Rough figures, taken from calculations and perturbed at random.

In the approximate PBE0 description of a Ga–La defect pair (Ga<sub>Hf</sub>–La<sub>Zr</sub>) in HfO<sub>4</sub>Zr (Pc, an ordered alloy) (remark: the host may rearrange around Ga_Hf–La_Zr(0)), the (0/2−) CTL above the VBM is 2.3 eV.
For the (+/0) CTL above the VBM of Ga on Si's site next to Si on C's site in 4H-SiC (P63mc) (remark: Ga_Si–Si_C(+1) can rearrange into a lower defect; Ga_Si–Si_C can rearrange into a lower defect), approximate r²SCAN yields about 0.59 eV.
Within approximate HSE, the (0/2−) CTL above the VBM for an Al–Al defect pair (Al<sub>Hf</sub>–Al<sub>Zr</sub>) in HfO<sub>4</sub>Zr (Pc, an ordered alloy) (remark: the host may rearrange around Al_Hf–Al_Zr(0)) comes to about 1.5 eV.
For the (3+/2+) CTL above the VBM for a Cl–N defect pair (Cl<sub>O</sub>–N<sub>O</sub>) in baddeleyite (O<sub>2</sub>Zr) (remark: the host may rearrange around Cl_O–N_O(+2)), the approximate r²SCAN value is 1.54 eV.
For a B–Ti defect pair (B<sub>Mg</sub>–Ti<sub>Mg</sub>) in MgO (remark: B_Mg–Ti_Mg can rearrange into a lower defect), the approximate r²SCAN (2+/+) CTL above the VBM is about 3.8 eV.
The approximate PBE0 result for the (5+/4+) CTL above the VBM of a C–Zr defect pair (C<sub>O</sub>–Zr<sub>Al</sub>) in α-Al<sub>2</sub>O<sub>3</sub> (R-3c) (remark: C_O–Zr_Al(+5) may not be converged; C_O–Zr_Al(+4) may not be converged; the host may rearrange around C_O–Zr_Al(+4); the host may rearrange around C_O–Zr_Al(+5)) is 1.57 eV.
The short answer is that the approximate HSE (−/2−) CTL above the VBM for a C–Se defect pair (C<sub>S</sub>–Se<sub>S</sub>) in 2H-MoS<sub>2</sub> (P6<sub>3</sub>/mmc) (remark: C_S–Se_S(-1) has its parts in two layers; C_S–Se_S(-2) has its parts in two layers) is about 1.52 eV.
The approximate PBE0 prediction for the (2−/3−) CTL above the VBM of a La–Si defect pair (La<sub>Hf</sub>–Si<sub>Hf</sub>) in zircon-type HfO<sub>4</sub>Si is 5.99 eV.
When a C–S defect pair (C<sub>O</sub>–S<sub>O</sub>) in m-HfO<sub>2</sub> (remark: C_O–S_O(+6) may not be converged; C_O–S_O(+4) may not be converged; a level of C_O–S_O may be missing) is treated with approximate HSE, the (6+/4+) CTL above the VBM is 1.92 eV.
Here the (−/3−) CTL above the VBM for a La–Sn defect pair (La<sub>Hf</sub>–Sn<sub>Hf</sub>) in baddeleyite-type HfO<sub>2</sub> is given by approximate HSE as 4.41 eV.
For the (0/−) CTL above the VBM of a N–Ta defect pair (N<sub>O</sub>–Ta<sub>Hf</sub>) in HfO<sub>4</sub>Zr (Pc, an ordered alloy), approximate PBE0 yields 5.53 eV.
In the approximate PBE0 description of Hf on La's site next to a vacancy of O in hexagonal La2O3 (P-3m1), the (2+/+) CTL above the VBM is about 4.0 eV.
For a Ga–N defect pair (Ga<sub>Hf</sub>–N<sub>O</sub>) in HfO<sub>4</sub>Zr (Pc, an ordered alloy) (remark: Ga_Hf–N_O(+6) may not be converged; Ga_Hf–N_O(+4) has rearranged away from the named sites), the (6+/4+) CTL above the VBM at the approximate HSE level of theory is 0.7 eV.
